At the ML-r2SCAN level, orthorhombic Ir2Ag2Ni4Hf6Ca (space group Cmme) shows a predicted band gap of 0.0 eV. According to ML-r2SCAN, cubic SrAg3Li4F12 (space group Im-3) has an electron effective mass of 29 m_e. At the ML-HSE06 level, tetragonal Zn5Ti20N6O4 (space group P4/mmm) shows a predicted band gap of 0.0 eV. According to ML-r2SCAN, SrMn2In10 (space group R3c) has a predicted band gap of 0.0 eV.